{"formula": "amorphous Fe–Hf (89 at.% Fe and 11 at.% Hf)", "xc": "ML-DFT-r2SCAN", "remark": "a learned potential made the glass", "formation energy relative to the pure elements [eV per atom]": 0.07}
{"formula": "amorphous SiBCN (atomic ratio Si:B:C:N = 28:18:20:34, mass density 2.659 g cm⁻³)", "xc": "ML-r²SCAN+rVV10", "remark": "a learned potential made the glass", "formation energy relative to the pure elements [eV per atom]": -0.50}
{"formula": "amorphous Co–S–H (18 at.% Co, 51 at.% S and 31 at.% H, mass density 2.216 g cm⁻³)", "xc": "ML-r²SCAN+rVV10", "remark": "a learned potential made the glass", "formation energy relative to the pure elements [eV per atom]": -0.18}
{"formula": "amorphous Ta–Ti–Ni (46 at.% Ta, 34 at.% Ti and 20 at.% Ni)", "xc": "ML-DFT-r2SCAN", "remark": "a learned potential made the glass", "formation energy relative to the pure elements [eV per atom]": 0.01}
{"formula": "amorphous Ge–Sb–Se (16 at.% Ge, 31 at.% Sb and 53 at.% Se)", "xc": "ML-r²SCAN+rVV10", "remark": "a learned potential made the glass", "formation energy relative to the pure elements [eV per atom]": -0.13}
{"formula": "amorphous Ti53Si47 oxide", "xc": "ML-r²SCAN+rVV10", "remark": "a learned potential made the glass", "formation energy relative to the pure elements [eV per atom]": -3.11}
{"formula": "amorphous Ge–P–Te–Se (11 at.% Ge, 28 at.% P, 16 at.% Te and 45 at.% Se)", "xc": "ML-r²SCAN+rVV10", "remark": "a learned potential made the glass", "formation energy relative to the pure elements [eV per atom]": -0.01}
{"formula": "amorphous ZTO (Zn:Sn = 74:26)", "xc": "ML-r²SCAN+rVV10", "remark": "a learned potential made the glass", "formation energy relative to the pure elements [eV per atom]": -1.62}
{"formula": "amorphous SiZrON (26.5 at.% Si, 10.3 at.% Zr, 42.3 at.% O and 20.9 at.% N)", "xc": "ML-r²SCAN+rVV10", "remark": "a learned potential made the glass", "formation energy relative to the pure elements [eV per atom]": -2.43}
{"formula": "amorphous strontium hafnium boron oxide (Hf/(Sr+Hf+B) = 0.31, B/(Sr+Hf+B) = 0.17)", "xc": "ML-r²SCAN+rVV10", "remark": "a learned potential made the glass", "formation energy relative to the pure elements [eV per atom]": -3.32}
{"formula": "amorphous Zr57Pb31Co12 oxide", "xc": "ML-r²SCAN+rVV10", "remark": "a learned potential made the glass", "formation energy relative to the pure elements [eV per atom]": -2.87}
{"formula": "amorphous zirconium aluminum oxide (Al/(Zr+Al) = 0.22)", "xc": "ML-r²SCAN+rVV10", "remark": "a learned potential made the glass", "formation energy relative to the pure elements [eV per atom]": -3.57}
{"formula": "amorphous Co78P15Mo4B3", "xc": "ML-DFT-r2SCAN", "remark": "a learned potential made the glass", "formation energy relative to the pure elements [eV per atom]": -0.03}
{"formula": "amorphous Mo84Y12Ti4", "xc": "ML-DFT-r2SCAN", "remark": "a learned potential made the glass", "formation energy relative to the pure elements [eV per atom]": 0.33}
{"formula": "amorphous Hf86Ba10Ti4 oxide", "xc": "ML-r²SCAN+rVV10", "remark": "a learned potential made the glass", "formation energy relative to the pure elements [eV per atom]": -3.70}
{"formula": "amorphous Ge–Si–Te–Se (14 at.% Ge, 24 at.% Si, 31 at.% Te and 31 at.% Se)", "xc": "ML-r²SCAN+rVV10", "remark": "a learned potential made the glass", "formation energy relative to the pure elements [eV per atom]": -0.14}
{"formula": "amorphous silicon tantalum hafnium oxide (Ta/(Si+Ta+Hf) = 0.26, Hf/(Si+Ta+Hf) = 0.25)", "xc": "ML-r²SCAN+rVV10", "remark": "a learned potential made the glass", "formation energy relative to the pure elements [eV per atom]": -3.12}
{"formula": "amorphous Ni36Au54Te10", "xc": "ML-DFT-r2SCAN", "remark": "a learned potential made the glass", "formation energy relative to the pure elements [eV per atom]": 0.04}
{"formula": "amorphous ITZO (In:Sn:Zn = 44:35:21)", "xc": "ML-r²SCAN+rVV10", "remark": "a learned potential made the glass", "formation energy relative to the pure elements [eV per atom]": -1.73}
{"formula": "amorphous Zn38Zr32Sn24In6 oxide", "xc": "ML-r²SCAN+rVV10", "remark": "a learned potential made the glass", "formation energy relative to the pure elements [eV per atom]": -2.39}
{"formula": "amorphous Ta–Te (18 at.% Ta and 82 at.% Te)", "xc": "ML-r²SCAN+rVV10", "remark": "a learned potential made the glass", "formation energy relative to the pure elements [eV per atom]": -0.12}
{"formula": "amorphous aluminum silicon phosphorus oxide (Si/(Al+Si+P) = 0.11, P/(Al+Si+P) = 0.09)", "xc": "ML-r²SCAN+rVV10", "remark": "a learned potential made the glass", "formation energy relative to the pure elements [eV per atom]": -3.10}
{"formula": "amorphous Mo–Zr–Cu–N (40 at.% Mo, 28 at.% Zr, 15 at.% Cu and 17 at.% N)", "xc": "ML-DFT-r2SCAN", "remark": "a learned potential made the glass", "formation energy relative to the pure elements [eV per atom]": -0.28}
{"formula": "amorphous C:H (25 at.% H, mass density 2.206 g cm⁻³)", "xc": "ML-r²SCAN+rVV10", "remark": "a learned potential made the glass", "formation energy relative to the pure elements [eV per atom]": 0.34}